Neural-network predictions (not first-principles results):

[ML-r2SCAN+rVV10 with HSE06 band edges] Pm-3m TmTl(100) on Fm-3m PrN(100) (remark: this method failed a lab check; 4f levels left out): n-type SBH = -0.50 eV